amorphous Zn46Ag19In19Si16 oxide was studied in ML-r²SCAN+rVV10 (remark: a learned potential made the glass), where its dens. equals 5.70 g cm⁻³.
Within ML-HSE06 + spin-orbit coupling, the junction between AlAs and In0.1875Al0.8125P, strained to GaAs (001) (remark: this method failed a lab check) is found to have a VBO (AlAs − In0.1875Al0.8125P) of 0.30 eV.
Within ML-r²SCAN+rVV10, amorphous Ag7Se93 (remark: a learned potential made the glass) is found to have a dens. of 4.65 g cm⁻³.
Within ML-r²SCAN, Tc at infinite dilution in hexagonal Fe (elemental iron) (P6_3/mmc) is found to have a heat of solution with respect to the pure elemental solute of 0.28 eV.
Within ML-r²SCAN, a (10-2)-oriented monoclinic Ca2Mg3Cu3HgP5 surface (P2_1) is found to have an ionisation energy of 3.78 eV.
Within ML-r²SCAN, a (105)-oriented orthorhombic Hf3Si2Se surface (Immm) is found to have a surface energy γ of 1.18 J m-2.
PdSb2 on 6H-SiC(000-1) was studied in ML-r²SCAN with HSE06 band edges (remark: this method failed a lab check), where its E_c − E_F at the interface equals 1.32 eV.
The (10-14) surface of Zr9C4O2 (P-3c1) was studied in ML-r²SCAN, where its E_vac − E_F equals 3.00 eV.
orthorhombic Ta3NbHgS7 (Cmmm) was studied in ML-r²SCAN, where its bulk modulus K equals 49.7 GPa.
the Cr3Ga–Si(001) interface was studied in ML-r²SCAN with HSE06 band edges (remark: this method failed a lab check), where its E_c − E_F at the interface equals 0.51 eV.
Within ML-r²SCAN+rVV10, monoclinic Ba6AsP2 (C2/m) is found to have a G-modulus of 5.7 GPa.
A neutral Al vacancy in La2AlCrO6 (C2/m) (Al-rich) was studied in ML-r²SCAN+U, where its formation energy E_f equals 9.46 eV.